| Crystal | Symmetry | Case | Method | Remark | Result |
|---|---|---|---|---|---|
| HfW$_{2}$ in contact with Si (111) | - | - | ML-r²SCAN | - | interface energy 0.3 J m-2 |
| 70TeO$_{2}$-30PbO glass (mol%) | - | - | ML-r2SCAN+rVV10 | a learned potential made the glass | ΔE$_{form}$ -1.2 eV per atom |
| (11-20)-oriented ZnHfN$_{2}$ surface | P3m1 | - | ML-r²SCAN | - | specific surface energy 1.7 J m-2 |
| Im-3m Li(110) on R-3c Al2O3(01-12) | - | - | ML-r2SCAN+rVV10 with HSE06 band edges | this method failed a lab check | n-type SBH 2.9 eV |
| AcSi2GeN5 | I4/mcm | - | ML-r²SCAN | - | predicted E$_{g}$ 3.1 eV |
| BiScO$_{3}$/Ba$_{0.5}$Pb$_{0.5}$Zr$_{0.5}$Sn$_{0.5}$O$_{3}$, coherently strained to (001)-oriented GdScO$_{3}$ | - | - | an ML model of a dielectric-dependent hybrid+SOC | this method failed a lab check | electron barrier from BiScO$_{3}$ into Ba$_{0.5}$Pb$_{0.5}$Zr$_{0.5}$Sn$_{0.5}$O$_{3}$ 0.2 eV |
| La5Y3Hf2Ga5Rh5 | Amm2 | - | ML-r²SCAN | - | incompressibility 77 GPa |
| Ca7NbGe2N9 | P21/m | - | ML-r²SCAN | - | high-frequency dielectric constant 5.5 |
| ZrTe$_{15}$O$_{32}$ | Cm | - | ML-HSE06+D3 | - | predicted E$_{g}$ 4.1 eV |
| BeInCr$_{4}$Se$_{8}$ | F-43m | - | ML-r²SCAN | without LO-TO splitting | highest-frequency Γ mode without LO–TO splitting 351 cm⁻¹ |
| amorphous Si65B20Ca15 oxynitride with 60% N | - | - | ML-r2SCAN+rVV10 | a learned potential made the glass | volumetric mass density 2.7 g/cm³ |
| BZrSbO$_{6}$ | P-31c | - | ML-r²SCAN | - | high-frequency dielectric constant 4.2 |
| AgBeZnSiTe$_{4}$ | I-4 | silver vacancy (V$_{\mathrm{Ag}}$) | ML-DD-RSH-CAM | further charges may be stable | (0/-) CTL above the VBM 0.1 eV |
| ZrC (100)/FeRh (100) interface | - | - | ML-r2SCAN+rVV10 | this method failed a lab check | ideal work of separation 3.5 J m-2 |
| glassy Co$_{68}$Li$_{32}$ | - | - | ML-r²SCAN | a learned potential made the glass | volumetric mass density 5.8 g/cm³ |
| CaNb3O7 | Pnma | - | ML-HSE | - | high-frequency dielectric constant 5.5 |
| In$_{0.125}$Ga$_{0.875}$As$_{0.5625}$P$_{0.4375}$/AlAsP (P fraction 0.5), coherently strained to (001)-oriented Al$_{0.875}$Ga$_{0.125}$As | - | - | ML-HSE06+SOC | this method failed a lab check | electron barrier from In$_{0.125}$Ga$_{0.875}$As$_{0.5625}$P$_{0.4375}$ into AlAs$_{0.5}$P$_{0.5}$ -0.2 eV |
| triclinic C9H16B9NYb | P-1 | - | ML-r2SCAN+rVV10 | - | E$_{f}$ -0.2 eV per atom |
| a-SiO$_{2}$/a-HfO$_{2}$ (oxide layer: 75% Na + 25% Sr) | - | - | ML-r²SCAN | a learned potential made the glass; this method failed a lab check; the HfO2 is largely crystalline | threshold voltage shift -1.53 V |
| ZnTe (100)/AgScSe$_{2}$ (10-10) heterointerface | - | - | ML-r2SCAN+rVV10 with HSE06 band edges | - | hole barrier from ZnTe into AgScSe$_{2}$ 0.1 eV |
| GaAsP (P fraction 0.3125)/InAs, coherently strained to (001)-oriented GaAs | - | - | ML-HSE06+SOC | this method failed a lab check | hole barrier from GaAs$_{0.6875}$P$_{0.3125}$ into InAs -0.4 eV |
| Rh$_{3}$Cd$_{3}$In | I4mm | - | ML-r2SCAN, from the Fermi surface | - | mean plasma frequency 4.0 eV |
| TaTe | Cmcm | tellurium vacancy migration, path: the easiest | ML-r2SCAN on a learned potential's paths | - | diffusion barrier 1.6 eV |
| Sr$_{3}$GaTe$_{4}$Cl | I4/mcm | - | ML-r2SCAN+rVV10 | - | elastic shear modulus 21 GPa |